These calculated values have been blurred a little, so none is exact

At the approximate HSE06 level, an aluminum substitutional on indium in bixbyite In2O3 shows a (0/+) charge transition level above the VBM of 0.37 eV. According to approximate HSE06, a germanium substitutional on aluminum complexed with a germanium substitutional on aluminum in alpha-Al2O3 has a (2-/0) charge transition level above the VBM of 5.96 eV. At the approximate HSE06 level, the tin–vacancy pair in diamond cubic Si shows a (0/+) charge transition level above the VBM of -0.2 eV. At the approximate HSE06 level, a fluorine substitutional on oxygen complexed with an oxygen vacancy defect in beta-Ga2O3 shows a (+/3+) charge transition level above the VBM of 2.38 eV. At the approximate HSE06 level, a hafnium substitutional on silicon complexed with a sulfur substitutional on oxygen in low quartz (SiO2) (remark: Hf_Si–S_O(+3) may not be converged; the host may rearrange around Hf_Si–S_O(+2)) shows a (2+/3+) charge transition level above the VBM of 0.62 eV. According to approximate HSE06, a sulfur substitutional on oxygen complexed with an oxygen vacancy defect in monoclinic HfO2 (P21/c) (remark: a level of S_O–v_O may be missing) has a (2-/0) charge transition level above the VBM of 5.47 eV. At the approximate HSE06 level, B on C's site next to N on C's site in 4H-SiC (P63mc) shows a (0/+) charge transition level above the VBM of 0.48 eV. According to approximate HSE06, a lanthanum substitutional on hafnium complexed with a tantalum substitutional on hafnium in ordered Hf0.5Zr0.5O2 (Pc) (ordered alloy structure) (remark: the host may rearrange around La_Hf–Ta_Hf(+2)) has a (+/2+) charge transition level above the VBM of 0.74 eV. According to approximate HSE06, Fe on Ti's site next to a vacancy of O in tetragonal SrTiO3 (I4/mcm) (remark: sensitive to the host's soft mode; the perfect host can distort, which the reference lacks) has a (3+/4+) charge transition level above the VBM of 0.38 eV. According to approximate HSE06, a zinc substitutional on gallium complexed with a zinc substitutional on gallium in 3C-GaP has a (-/0) charge transition level above the VBM of 0.68 eV.